1. Ag2GaS4Tl (I-4, tetragonal): ML-r²SCAN mean electron mass 0.129 electron masses
2. a-SiO2/(Zr,La)Ox/a-HfO2 (Zr:La = 75:25 in the interlayer): ML-r²SCAN (remark: a learned potential made the glass; this method failed a lab check; the HfO2 is largely crystalline) threshold shift -0.257 V
3. ZnAl4As4Se (Pmn21), Zn vacancy: ML-r2SCAN+rVV10 with HSE06 band edges (remark: further charges may be stable) transition level above valence band (0/-1) 0.40 eV
4. Si1−xGex (x = 0.28125)–Si1−xGex (x = 0.4375) heterointerface, coherently strained to (110)-oriented Si0.75Ge0.25: ML-HSE06 with spin–orbit coupling (remark: this method failed a lab check) hole barrier from the first layer into the second -0.16 eV